Neither calculated nor measured, every value below is a machine-learned model's estimate of what the named method would find. Some random noise has been added.

For reference, the ML-estimated r2SCAN+rVV10 interfacial work of separation for a film of Rh(001) on ZnGa2O4(001) (spinel type) with H at a coverage of 0.90 ML at the interface (remark: this method failed a lab check: a work of adhesion's change between two substrates) is 1.0 J/m2.
According to ML-estimated hybrid DFT (HSE06), the binding energy for neutral defects (> 0 is attractive) for Na on Ge's site next to interstitial H in zinc-blende SiGe (F-43m, an ordered alloy) equals 2.5 eV.
For a system consisting of the In_Ti-Zr_Ti complex in rutile TiO2, the ML-estimated hybrid DFT (HSE06) binding energy of the complex for neutral pair from neutral constituents (positive means attraction) is 0.3 eV.
ML-estimated DFT (r2SCAN) energy of segregation (dopant at the optimal interface site minus dopant in the semiconductor) for one N atom in place of a host Si atom located at the Si(001)/ErAs boundary (remark: an idealized interface): -2.6 eV.
The segregation energy (energy change on moving the dopant from inside the semiconductor to its most stable interface site) obtained with ML-estimated DFT (r2SCAN) for interstitial Ti where Hf3Si2 meets Ge(111) (remark: an idealized interface) is about -2.7 eV.
The ML-estimated hybrid DFT (HSE06) data give the total binding energy (energy released on assembling the neutral cluster from isolated neutral defects) for a cluster of three Ga and one Be substituted next to a vacancy in Si as about 5.54 eV.
Applied to Cr on Ge's site next to interstitial Pd in diamond-cubic Ge (Fd-3m), ML-estimated hybrid DFT (HSE06) gives the binding energy of the complex for neutral defects (positive = bound) as about 1.43 eV.
The ML-estimated hybrid DFT (HSE06) data give the association energy (positive means attraction) for neutral pair from neutral constituents for a complex of Pd at an interstitial site and S at an interstitial site in c-BN as 5.3 eV.
Using ML-estimated r2SCAN+rVV10, we find that the relaxed separation work (lower of the values for leaving the impurity on the film or on the substrate) for an interface holding O at 0.62 monolayer coverage between Ru(0001) and C-terminated WC(0001) (tungsten carbide type) (remark: this method has passed no lab check, and failed one on pairs that react) is 1.68 J/m2.
For the binding energy E_b (neutral pair from neutral constituents, positive if bound) for a lanthanum vacancy next to cobalt incorporated on the lanthanum sublattice in rhombohedral perovskite lanthanum aluminum oxide, the ML-estimated hybrid DFT (HSE06) value is -0.38 eV.
Note on Pd(111) on In2O3(11-20) (corundum structure) with 4.4e14 C atoms per square centimetre trapped beneath the film (remark: not checked against measurements): impurity-modified work of separation with ML-estimated DFT (r2SCAN) is about 1.30 J/m2.
We consider a single Zn interstitial at the interface of amorphous Sc2O3 on Si3Ge(001) (remark: an idealized interface; a learned potential made the glass), for which the ML-estimated DFT (r2SCAN) dopant segregation energy (positive if the dopant prefers the semiconductor interior to every interface site) is -1.5 eV.
Here the segregation energy (final minus initial energy as the dopant leaves the semiconductor interior for the best interface site) for an interface between NbB and Si(001) containing Mo at an interstitial site (remark: an idealized interface) is given by ML-estimated DFT (r2SCAN) as -3.4 eV.
In ML-estimated hybrid DFT (HSE06), the pair binding energy (positive means attraction) for neutral pair from neutral constituents associated with the (Pd<sub>Ge</sub> + B<sub>Ge</sub>) complex in zinc-blende Si<sub>0.5</sub>Ge<sub>0.5</sub> (alloy with ordered site occupancy) is 0.0 eV.
With the ML-estimated hybrid DFT (HSE06) functional, the binding energy (neutral pair relative to its separate neutral parts, positive if bound) for an added W atom on top of the layer in the first coordination shell of the O_Se substitutional defect in ML WSe2 works out to 0.27 eV.
Based on ML-estimated hybrid DFT (HSE06), the binding energy (positive if they attract) (between neutral defects) for the O self-interstitial adjacent to a Cd-on-Sc substitution in cubic scandium sesquioxide (Ia-3) is estimated at 0.4 eV.
